an ML model of a dielectric-dependent hybrid + SOC predicts that the β-AlIn0.25Ga0.75O3–β-Al1.25In0.5Ga0.25O3 heterointerface grown on β-Al0.25Ga1.75O3(010) (remark: this method failed a lab check) has a VBM of β-AlIn0.25Ga0.75O3 relative to β-Al1.25In0.5Ga0.25O3 of 0.06 eV.
an ML model of a dielectric-dependent hybrid + SOC gives the LaAl0.25Sc0.75O3–KTaO3 heterointerface grown on BaSnO3(001) (remark: this method failed a lab check) a VBM of LaAl0.25Sc0.75O3 relative to KTaO3 of -0.10 eV.
an ML model of a dielectric-dependent hybrid + SOC gives the Ba0.5Pb0.5SnO3–Ba0.5Sr0.5Hf0.75Ti0.25O3 heterointerface grown on KTa0.75Nb0.25O3(001) (remark: this method failed a lab check) a VBM of Ba0.5Pb0.5SnO3 relative to Ba0.5Sr0.5Hf0.75Ti0.25O3 of 0.39 eV.
an ML model of a dielectric-dependent hybrid + SOC gives BaTiO3/PbHfO3 on YLuO3(001) (remark: this method failed a lab check) a VBM of BaTiO3 relative to PbHfO3 of -0.46 eV.
an ML model of a dielectric-dependent hybrid + SOC gives the LaGaO3–SrHf0.5Sn0.5O3 heterointerface grown on CaZr0.75Ti0.25O3(001) (remark: this method failed a lab check) a VBM of LaGaO3 relative to SrHf0.5Sn0.5O3 of 0.65 eV.
an ML model of a dielectric-dependent hybrid + SOC predicts that the Y0.5Bi0.5In0.5Sc0.5O3–Sr0.5Pb0.5TiO3 heterointerface grown on Sr0.5Pb0.5TiO3(001) (remark: this method failed a lab check) has a VBM of Y0.5Bi0.5In0.5Sc0.5O3 relative to Sr0.5Pb0.5TiO3 of -0.07 eV.
an ML model of a dielectric-dependent hybrid + SOC predicts that NaNbO3/La0.5Bi0.5Al0.25Sc0.75O3 on Sr0.5Pb0.5Sn0.5Ti0.5O3(001) (remark: this method failed a lab check) has a VBM of NaNbO3 relative to La0.5Bi0.5Al0.25Sc0.75O3 of -0.57 eV.
an ML model of a dielectric-dependent hybrid + SOC gives the BaTiO3–CaHf0.75Ge0.25O3 heterointerface grown on LaAl0.75Sc0.25O3(001) (remark: this method failed a lab check) a VBM of BaTiO3 relative to CaHf0.75Ge0.25O3 of 0.74 eV.
an ML model of a dielectric-dependent hybrid + SOC gives LaScO3/SrHf0.5Sn0.5O3 on BiSc0.25Lu0.75O3(001) (remark: this method failed a lab check) a VBM of LaScO3 relative to SrHf0.5Sn0.5O3 of 0.65 eV.
an ML model of a dielectric-dependent hybrid + SOC gives the Ba0.5Sr0.5Hf0.25Ti0.75O3–Ca0.5Pb0.5SnO3 heterointerface grown on SrZr0.25Ti0.75O3(001) (remark: this method failed a lab check) a VBM of Ba0.5Sr0.5Hf0.25Ti0.75O3 relative to Ca0.5Pb0.5SnO3 of -0.73 eV.
an ML model of a dielectric-dependent hybrid + SOC gives AgNbO3/Ba0.5Ca0.5TiO3 on PrScO3(001) (remark: this method failed a lab check) a VBM of AgNbO3 relative to Ba0.5Ca0.5TiO3 of 0.54 eV.
an ML model of a dielectric-dependent hybrid + SOC predicts that the Ca0.5Pb0.5TiO3–KTa0.75Nb0.25O3 heterointerface grown on KTa0.5Nb0.5O3(001) (remark: this method failed a lab check) has a VBM of Ca0.5Pb0.5TiO3 relative to KTa0.75Nb0.25O3 of 1.26 eV.
an ML model of a dielectric-dependent hybrid + SOC gives KTa0.5Nb0.5O3/K0.5Ag0.5Ta0.75Sb0.25O3 on NdScO3(001) (remark: this method failed a lab check) a VBM of KTa0.5Nb0.5O3 relative to K0.5Ag0.5Ta0.75Sb0.25O3 of 0.06 eV.
an ML model of a dielectric-dependent hybrid + SOC predicts that the β-Ga2O3–β-Al0.25In0.5Ga1.25O3 heterointerface grown on β-AlGaO3(001) (remark: this method failed a lab check) has a VBM of β-Ga2O3 relative to β-Al0.25In0.5Ga1.25O3 of -0.28 eV.
an ML model of a dielectric-dependent hybrid + SOC gives β-AlGaO3/β-Ga2O3 on β-Al0.25In0.25Ga1.5O3(010) (remark: this method failed a lab check) a VBM of β-AlGaO3 relative to β-Ga2O3 of -0.01 eV.
an ML model of a dielectric-dependent hybrid + SOC gives the LaAl0.75Sc0.25O3–SrZr0.75Ti0.25O3 heterointerface grown on K0.5Ag0.5NbO3(001) (remark: this method failed a lab check) a VBM of LaAl0.75Sc0.25O3 relative to SrZr0.75Ti0.25O3 of 0.32 eV.